| Crystal | Symmetry | System | Method | Remark | Result |
|---|---|---|---|---|---|
| MgCa₃OsO₆ | R3̄c | (101̄1) slab, from the bulk band edges | ML-r2SCAN meta-GGA | - | ionization potential (IP) 2.98 eV |
| NbLa₅Si₄ | P4/m | (1 3 0) slab | ML-r2SCAN meta-GGA | - | E_vac − EF 2.91 eV |
| MnCo₃Ge₂ | Pmma | (0 0 1) slab | ML-r2SCAN meta-GGA | - | E_vac − EF 4.55 eV |
| NaUI₆ | C2/m | - | ML-r2SCAN+rVV10 | - | estimated Eg 0.96 eV |
| K₅P₂I₂ | Cmce | (1 3 1) slab | ML-r2SCAN+rVV10 | - | surface energy per unit area 0.29 J/m2 |
| titanium trisulfide (TiS₃) | P2₁/c | Hᵢ | ML-r2SCAN+rVV10 with HSE06 band edges | further charges may be stable | ε(0/1+) − Ev 0.88 eV |
| Cd₂GeAs₄(001)/orthorhombic perovskite BaTiO₃(100) interface | - | - | ML-r2SCAN+rVV10 with HSE06 band edges | - | Ev(Cd₂GeAs₄) - Ev(BaTiO₃) 2.49 eV |
| MoS₂ monolayer contacted by ZrSiSe | - | - | ML-r2SCAN+rVV10 | - | unrelaxed work of adhesion 0.29 J/m2 |
| Cs4PuHf3Ag4S12 | Cmcm | at 300 K | ML-r2SCAN+rVV10 | - | phonon thermal conductivity of the isotopically pure crystal 1.23 W/m·K |
| In0.1875Al0.8125As/Al0.625Ga0.375P on GaAs(001) | - | - | ML-HSE06+SOC | this method failed a lab check | Ev(In₀.₁₈₇₅Al₀.₈₁₂₅As) - Ev(Al₀.₆₂₅Ga₀.₃₇₅P) 0.30 eV |
| Tm₂O₃(110) grown on LaGaO₃(110) | - | - | ML-r2SCAN+rVV10 | this method failed a lab check | work of separation 2.09 J/m2 |
| melt-quenched amorphous Se₆₈Sb₁₇As₁₅ | - | - | ML-r2SCAN with HSE06's shift | a learned potential made the glass; this method failed a lab check | estimated optical gap E_opt from Tauc extrapolation 1.35 eV |
| manganese metal (Mn) | P4₁32 | Nb as a dilute alloying solute | ML-r2SCAN meta-GGA | - | impurity solution energy relative to its pure element 0.06 eV |
| BaSrMnTe3 | Cmcm | (100) surface | ML-RPBE | - | energy of adsorption of CO (GGA-RPBE) -0.22 eV |
| MgZnTe₂ | P4̄m2 | (0 0 1) slab, from the bulk band edges | ML-HSE06 hybrid DFT | - | ionization potential (IP) 5.98 eV |
| HgCd₂F₆ | Immm | - | ML-r2SCAN+rVV10 | - | bulk elastic modulus 112 GPa |
| In0.625Al0.125Ga0.25Sb/Zn0.9375Mg0.0625Te on InSb(110) | - | - | ML-HSE06+SOC | this method failed a lab check | Ev(In₀.₆₂₅Al₀.₁₂₅Ga₀.₂₅Sb) - Ev(Zn₀.₉₃₇₅Mg₀.₀₆₂₅Te) 0.57 eV |
| Rh₂Sb/GaSb(100) stack | - | - | ML-r2SCAN meta-GGA | - | interfacial energy 0.30 J/m2 |
| NdSb₂Ni₉ | I4₁/amd | - | ML-r2SCAN meta-GGA | 4f levels left out | estimated Eg 0.00 eV |
| Mg in Ru at 600 K | - | - | ML-r2SCAN meta-GGA | - | grain boundary segregation free energy -0.58 eV |
| PtCu₄Au₃ | C2/m | - | ML-r2SCAN meta-GGA | - | ħω_p 6.63 eV |
| Li₂BiInS₄ | P2/c | - | ML-r2SCAN meta-GGA | - | total (electronic + ionic) dielectric constant 68 |
| zinc metastannate (ZnSnO₃) | R3c | Oᵢ | ML-HSE06 hybrid DFT | further charges may be stable | ε(0/1+) − Ev 1.06 eV |
| SrNiF₆ | R3̄m | S_F | ML-HSE06 hybrid DFT | further charges may be stable | ε(0/1+) − Ev 2.20 eV |
| Rh₁₄Au | P4₂/mnm | (1 0 0) slab | ML-r2SCAN meta-GGA | - | surface energy per unit area 2.30 J/m2 |
| Zn₀.₆₂₅Cd₀.₃₇₅Se/AlAs interface on GaAs(001) | - | - | ML-HSE06+SOC | this method failed a lab check | Ec(AlAs) - Ec(Zn₀.₆₂₅Cd₀.₃₇₅Se) 0.50 eV |
| CaI₂(0001) grown on NiAl(110) | - | - | ML-r2SCAN+rVV10 | this method failed a lab check | work of separation 0.26 J/m2 |
| SnSe monolayer contacted by Pd(111) | - | - | ML-r2SCAN+rVV10 with HSE06 band edges | this method failed a lab check | Schottky barrier Φn 0.71 eV |
| (Pr₂H₆OSe)(PrHCl₃) | Cc | - | ML-r2SCAN+rVV10 | - | me* 2.33 m0 |
| Ca2Rh2B2P4O16(OH)2·4H2O | P-1 | - | ML-HSE06 hybrid DFT | - | ε∞ 2.79 |
| Ba₃SiP₂O₈ | Pmmn | - | ML-r2SCAN meta-GGA | - | estimated Eg 3.66 eV |
| Ca₀.₅Pb₀.₅ZrO₃/Sr₀.₅Ca₀.₅Zr₀.₇₅Ti₀.₂₅O₃ interface on LaInO₃(001) | - | - | an ML model of a dielectric-dependent hybrid+SOC | this method failed a lab check | Ev(Ca₀.₅Pb₀.₅ZrO₃) - Ev(Sr₀.₅Ca₀.₅Zr₀.₇₅Ti₀.₂₅O₃) 1.17 eV |